Predictions of a model fitted to DFT (not simulated directly):

Crystal	Symmetry	Method	Linear spin-splitting coefficient of the conduction band [eV Å]
Cs2BeCdCl6	R3m, #160	ML-r²SCAN with spin–orbit coupling	0.0604
C24H26In4O6S2	P-1, #2	ML-r²SCAN with spin–orbit coupling	0.0000
Cs2Se	Pnma	ML-r²SCAN with spin–orbit coupling	0.0000
Li2NpBTe2Br4	Pcca, #54	ML-r²SCAN with spin–orbit coupling	0.0000
B13H21BrN2O	P-1, #2	ML-r²SCAN with spin–orbit coupling	0.0000
KBiCl4	C2/m, #12	ML-r²SCAN with spin–orbit coupling	0.0000
W16H14Cu2I2N4S2	P2_1/c, #14	ML-r²SCAN with spin–orbit coupling	0.0000
C16H12Al3NO2	P-1, #2	ML-r²SCAN with spin–orbit coupling	0.0000
CsGaS3	P2_1/c, #14	ML-r²SCAN with spin–orbit coupling	0.0000
Li3CuO3	P4_2/mnm, #136	ML-r²SCAN with spin–orbit coupling	0.0000
Ca4SbNTe	Cmcm	ML-r²SCAN with spin–orbit coupling	0.0000
Cs6Si10Sn2Hg3Po3	Cm	ML-r²SCAN with spin–orbit coupling	0.1627